Predictions of a model fitted to DFT for real and hypothetical materials (not first-principles results).

When a Mo vacancy (V<sub>Mo</sub>) in YMo<sub>2</sub>N<sub>5</sub> (space group Pnma) is calculated with ML-r²SCAN with HSE06 band edges (remark: further charges may be stable), the acceptor level (0/-) above E<sub>v</sub> is 1.74 eV. When an Al vacancy (V<sub>Al</sub>) in SrCa<sub>2</sub>Al<sub>6</sub>C<sub>6</sub> (space group P-3m1) is calculated with ML-r²SCAN with HSE06 band edges (remark: further charges may be stable), the acceptor level (0/-) above E<sub>v</sub> is 0.48 eV. We ran ML-r²SCAN+rVV10 with HSE06 band edges on K on Ba's site in BaHgS2 (space group Pmc21) (remark: further charges may be stable) and found that its acceptor level (0/-) above E<sub>v</sub> is 0.27 eV. When an As-for-Sb substitution (As<sub>Sb</sub>) in hexagonal perovskite Ba<sub>3</sub>MgSb<sub>2</sub>O<sub>9</sub> is calculated with ML-hybrid DFT (HSE06) (remark: further charges may be stable), the acceptor level (0/-) above E<sub>v</sub> is 4.08 eV. When S on the In site (S<sub>In</sub>) in LaInS<sub>3</sub> (space group P2<sub>1</sub>/m) is calculated with ML-DD-RSH-CAM (remark: further charges may be stable), the acceptor level (0/-) above E<sub>v</sub> is 1.30 eV. When H on O's site in CaScBO4 (space group Pnma) is calculated with ML-r²SCAN with HSE06 band edges (remark: further charges may be stable), the acceptor level (0/-) above E<sub>v</sub> is 5.03 eV. When Au on P's site in MgSiP2 (space group Pna21) is calculated with ML-r²SCAN with HSE06 band edges (remark: further charges may be stable), the acceptor level (0/-) above E<sub>v</sub> is 1.71 eV. When F on O's site in Y8Sc4Te9O9 (space group P21/c) is calculated with ML-hybrid DFT (HSE06) (remark: further charges may be stable), the acceptor level (0/-) above E<sub>v</sub> is 1.63 eV. When Au on the Ba site (Au<sub>Ba</sub>) in BaCa<sub>4</sub>Au<sub>2</sub>S<sub>8</sub> (space group I4/mmm) is calculated with ML-hybrid DFT (HSE06) (remark: further charges may be stable), the acceptor level (0/-) above E<sub>v</sub> is 0.76 eV. We ran ML-r²SCAN with HSE06 band edges on Na on K's site in KBaRuH6 (space group I-4m2) (remark: further charges may be stable) and found that its acceptor level (0/-) above E<sub>v</sub> is 2.95 eV. We ran ML-hybrid DFT (HSE06) on an O-for-P substitution (O<sub>P</sub>) in InSiP<sub>3</sub> (space group Pnma) (remark: further charges may be stable) and found that its acceptor level (0/-) above E<sub>v</sub> is 0.41 eV. When a Rh-for-Sn substitution (Rh<sub>Sn</sub>) in BaZnSnS<sub>4</sub> (space group Fdd2) is calculated with ML-r²SCAN+rVV10 with HSE06 band edges (remark: further charges may be stable), the acceptor level (0/-) above E<sub>v</sub> is 1.80 eV.